Estimates for ideal, clean interfaces

## tetragonal Ti4O5(100) on a tetragonal Mo3B2(110) substrate
ML-estimated r2SCAN+rVV10 results
interface separation energy: 4.04 J m-2

## orthorhombic RuB2(001) on a cubic ZnTe(110) substrate
ML-estimated r2SCAN+rVV10 results
remark: this method failed a lab check: work of separation
interface separation energy: 1.56 J m-2

## cubic Ir(110) on a tetragonal NbTe4(100) substrate
ML-estimated r2SCAN+rVV10 results
interface separation energy: 2.13 J m-2

## hexagonal Sm(0001) on a rhombohedral Ga2O3(0001) substrate
ML-estimated r2SCAN+rVV10 results
remark: this method failed a lab check: work of separation
interface separation energy: 2.77 J m-2

## cubic MgAg(100) on a hexagonal MoC(10-10) substrate
ML-estimated r2SCAN+rVV10 results
interface separation energy: 2.87 J m-2

## R-3c Ti2O3(0001) on Pnma GdAlO3(110)
ML-estimated r2SCAN+rVV10 results
remark: this method failed a lab check: work of separation
interface separation energy: 2.5 J m-2

## hexagonal BaAg5(10-10) on a trigonal Ho2O2Se(01-11) substrate
ML-estimated r2SCAN+rVV10 results
remark: this method failed a lab check: work of separation
interface separation energy: 1.15 J m-2

## rhombohedral PtTe(0001) on a trigonal MgBe2N2(10-11) substrate
ML-estimated r2SCAN+rVV10 results
remark: this method failed a lab check: work of separation
interface separation energy: 0.46 J m-2

## Ba(110) on HfC(001) (rock salt structure)
ML-estimated r2SCAN+rVV10 results
remark: this method has passed no lab check, and failed one on pairs that react
work of interfacial separation per unit area: 1.26 J m-2

## cubic InP(100) on a tetragonal LaOCl(001) substrate
ML-estimated r2SCAN+rVV10 results
interface separation energy: 0.55 J m-2

## orthorhombic ScSi(010) on a hexagonal InN(11-20) substrate
ML-estimated r2SCAN+rVV10 results
remark: this method failed a lab check: work of separation
interface separation energy: 2.15 J m-2

## cubic Nb(110) on a cubic Ag(110) substrate
ML-estimated r2SCAN+rVV10 results
interface separation energy: 2.86 J m-2

## cubic Cs(111) on an orthorhombic MoP2(111) substrate
ML-estimated r2SCAN+rVV10 results
interface separation energy: 0.95 J m-2

## Imm2 Cu2GeTe3(121) on Fd-3m LiGa(110)
ML-estimated r2SCAN+rVV10 results
interface separation energy: 1.29 J m-2

## C2/m Ni3Sn4(001) on Im-3m Fe(111)
ML-estimated r2SCAN+rVV10 results
interface separation energy: 3.02 J m-2

## orthorhombic Ti3B4(001) on a hexagonal AuSn(0001) substrate
ML-estimated r2SCAN+rVV10 results
interface separation energy: 3.13 J m-2